Estimates from a network trained on simulations for materials that may not exist (not first-principles results)

Calculations on the (110) surface of Rb2TeF6 in I4/m (from the bulk band edges) with ML-r2SCAN meta-GGA yield an IP of 6.37 eV.

Calculations on a TaO2(1 1 0) slab in I4_1/a, tetragonal (from the bulk band edges) with ML-HSE06 hybrid DFT yield an IP of 4.66 eV.

Calculations on a NaI·H2O(1 0 0) slab in Pmma, orthorhombic (from the bulk band edges) with ML-HSE06 hybrid DFT yield an IP of 6.37 eV.

With ML-r²SCAN+rVV10, we obtain for a KH6C6NCl2(1 2 1) slab in Pnma, orthorhombic (from the bulk band edges) an IP of 6.46 eV.

Calculations on an IrSnTe(0 0 1) slab in P4_2nm, tetragonal (from the bulk band edges) with ML-HSE06 hybrid DFT yield an IP of 4.96 eV.

Calculations on a Pu2(GeN2)N2(10-10) slab in P-3m1, trigonal (from the bulk band edges) with ML-r2SCAN meta-GGA yield an IP of 3.88 eV.

Calculations on a K2FeCr2O8·2H2O(-1 2 2) slab in P-1, triclinic (from the bulk band edges) with ML-r2SCAN meta-GGA yield an IP of 4.81 eV.

Calculations on a Hg(OH)F(0 0 1) slab in P2_12_12_1, orthorhombic (from the bulk band edges) with ML-r2SCAN meta-GGA yield an IP of 6.76 eV.

Calculations on the (112) surface of Sr2LaCu3O6 in P4/mmm (from the bulk band edges) with ML-r2SCAN meta-GGA yield an IP of 4.19 eV.

With ML-r2SCAN meta-GGA, we obtain for a Ba4Ga2O7(0 1 0) slab in P2_1/c, monoclinic (from the bulk band edges) an IP of 3.80 eV.

With ML-r2SCAN meta-GGA, we obtain for the (0 1 1) surface plane of stranskiite (CuZn2(AsO4)2) (from the bulk band edges) an IP of 7.17 eV.

With ML-r²SCAN+U, we obtain for the (111) surface of GaBO3 in C2/c (from the bulk band edges) an IP of 8.07 eV.

Calculations on a K3NaFe6O12(2 0 -1) slab in C2/m, monoclinic (from the bulk band edges) with ML-HSE06 hybrid DFT yield an IP of 4.91 eV.

Calculations on the (21-30) surface of Cs5YV2O8Te in P63/mmc (from the bulk band edges) with ML-r2SCAN meta-GGA yield an IP of 2.97 eV.

Calculations on a CaNb2V2InO10(1 0 -2) slab in P2_1/c, monoclinic (from the bulk band edges) with ML-r²SCAN+U yield an IP of 4.39 eV.

Calculations on the (0 0 1) surface plane of K(HF)(H2PO4) in P2_1/c, monoclinic (from the bulk band edges) with ML-HSE06 hybrid DFT yield an IP of 8.40 eV.